ML estimates for real and hypothetical materials (not simulated directly).

We ran ML-r2SCAN on Be5LaS6 [C2/m] and found that its Im ε_inter at ħω = 1 eV is 1.85. When the Ca-Ni-Rh-Y compound CaNi2RhY4 [R-3m] is calculated with ML-r2SCAN, the Im ε_inter at ħω = 1 eV is 28.1. We ran ML-r2SCAN on the Ca-Al-Ga-Ni compound Ca3Al24Ga15Ni8 [P1] and found that its Im ε_inter at ħω = 1 eV is 57. We ran ML-r2SCAN on La3PdSi3 (lanthanum palladium silicide) [C2/m] and found that its Im ε_inter at ħω = 1 eV is 25.1. We ran ML-r2SCAN on PdAl3 [P21/m] and found that its Im ε_inter at ħω = 1 eV is 48.0. When Mn2ZrSe6 (manganese zirconium selenide) [P-3m1] is calculated with ML-r2SCAN+rVV10, the Im ε_inter at ħω = 1 eV is 13.8. When SrPdSn3 [I4mm] is calculated with ML-r2SCAN+rVV10, the Im ε_inter at ħω = 1 eV is 27.5. When Mg2Pd3Cu [P4mm] is calculated with ML-r2SCAN, the Im ε_inter at ħω = 1 eV is 26.7. When LaAl2Ge2 (lanthanum aluminum germanide) [P4/nmm] is calculated with ML-r2SCAN, the Im ε_inter at ħω = 1 eV is 32.4. When YGaZr [P4/nmm] is calculated with ML-r2SCAN, the Im ε_inter at ħω = 1 eV is 32.5. When the Y-Mg-Ir-Ti compound Y3Mg3Ir2Ti [P-62m] is calculated with ML-r2SCAN, the Im ε_inter at ħω = 1 eV is 40.7. When the Hg-Au-Pd compound Hg5AuPd2 [Pbam] is calculated with ML-r2SCAN, the Im ε_inter at ħω = 1 eV is 24.3. When Sc2MgAs [P4/mmm] is calculated with ML-r2SCAN, the Im ε_inter at ħω = 1 eV is 23.3. When ScAl9Cu2PdPt5 [R3] is calculated with ML-r2SCAN, the Im ε_inter at ħω = 1 eV is 36.2. We ran ML-r2SCAN on Cu3MnSe4 (copper manganese selenide) [P-43m] and found that its Im ε_inter at ħω = 1 eV is 5.9. When CoPdCuGe (cobalt palladium copper germanide) [F-43m] is calculated with ML-r2SCAN, the Im ε_inter at ħω = 1 eV is 26.4. When NaHf8BeTe4 (sodium hafnium beryllium telluride) [I-4] is calculated with ML-r2SCAN+rVV10, the Im ε_inter at ħω = 1 eV is 23.6. We ran ML-r2SCAN on RhSe6Ga [P4/mmm] and found that its Im ε_inter at ħω = 1 eV is 18.6. We ran ML-r2SCAN on Zr14GaSi (zirconium gallium silicide) [Amm2] and found that its Im ε_inter at ħω = 1 eV is 53.0. We ran ML-r2SCAN on In3As2P [P-3m1] and found that its Im ε_inter at ħω = 1 eV is 3.11. When MnPt9Cu2 [P4/mmm] is calculated with ML-r2SCAN, the Im ε_inter at ħω = 1 eV is 58. We ran ML-r2SCAN on the Ba-Pt-Sn compound BaPt4Sn12 [Im-3] and found that its Im ε_inter at ħω = 1 eV is 45.0. When the Sc-Co-Pd compound Sc6Co5Pd [Cmmm] is calculated with ML-r2SCAN, the Im ε_inter at ħω = 1 eV is 14.9. We ran ML-r2SCAN on the Pb-In-Sn compound Pb2In2Sn [P4/mbm] and found that its Im ε_inter at ħω = 1 eV is 79.